Learned estimates of DFT results for known or invented materials (not simulated directly).

Q: What does ML-HSE06 give for AlHfO3F (1 0 0) (Pc) (from the bulk band edges)?
A: The ionization potential (IP) is 9.04 eV.

Task: estimate the ML-HSE06 result for the (311) surface of Cs2AgSbCl6 (Fm-3m) (from the bulk band edges).
Answer: ionization potential (IP) 5.29 eV